# Values estimated by a neural network for possibly hypothetical materials (not first-principles results)

ML-r2SCAN predicts that YCdCu (#90) has an unscreened plasma frequency of 3.32 eV.

ML-r2SCAN predicts that CeScAg (#189) has an unscreened plasma frequency of 2.07 eV.

ML-r2SCAN+rVV10 gives Pu2I5 (P21/m) an unscreened plasma frequency of 0.40 eV.

ML-r2SCAN predicts that Pd3In2Se2 (R-3m) has an unscreened plasma frequency of 3.01 eV.